Q: What does ML-r²SCAN+rVV10 give for Cu2CoSiS4 (Pmn21) (at a temperature of 300 K)?
A: The κ_lat without phonon-isotope scattering is 7.8 W/(m·K).

Task: estimate the ML-r2SCAN result for non-crystalline Si0.79Al0.21O1.332N0.376 (remark: a learned potential made the glass).
Answer: energy of formation -2.46 eV per atom

Task: estimate the ML-r2SCAN result for ScZrPd2 (Fm-3m).
Answer: ωp 5.58 eV

Q: What does ML-HSE06 give for a missing Bi atom in Ti3Ni4Bi4 (I-42m) (remark: further charges may be stable)?
A: The (1+/0) charge transition level above the VBM is 0.38 eV.

Task: estimate the ML-r²SCAN+rVV10 result for SrSn5Br12 (C2/m).
Answer: mh* 2.07 m_0

Task: estimate the ML-r²SCAN with HSE06's shift result for non-crystalline (TeO2)0.726(La2O3)0.146(Nb2O5)0.127 (remark: a learned potential made the glass; this method failed a lab check).
Answer: predicted optical band gap (Tauc) 3.79 eV

Q: What does ML-r2SCAN give for Fr2Fe6Ru3F32 (C2/m)?
A: The electron effective mass is 20.8 m_0.

Task: estimate the ML-HSE06 result for the (001) face of BeAs2 (Pbca) (from the bulk band edges).
Answer: ionization energy 5.12 eV

Q: What does ML-r2SCAN give for the (100) face of holmium(III) arsenate (HoAsO4) (I41/amd) (remark: 4f levels left out)?
A: The ionization energy is 7.83 eV.

Task: estimate the ML-r²SCAN+rVV10 with HSE06 band edges result for W(110) on CaMoO4(112) (scheelite structure).
Answer: electron Schottky barrier 0.65 eV

Task: estimate the ML-HSE06 on a learned potential's paths result for Ba vacancy diffusion in Ba2V4Se3S9 (Pm) (ion charge: 2, path: the easiest).
Answer: diffusion energy barrier 1.13 eV

Q: What does ML-r2SCAN give for Rb3Zr6Ta2NbC12 (R3m)?
A: The predicted electronic band gap is 0.00 eV.